Estimates for ideal, clean interfaces

Q: What does estimated r2SCAN+rVV10 give for P4mm BaTiO3(210) on P3121 GaPO4(10-10)?
A: The work of separation is 0.86 J/m².

Q: What does estimated r2SCAN+rVV10 give for P4/mmm PdHg(110) on P4/mbm Nb3Si2(111)?
A: The work of separation is 2.77 J/m².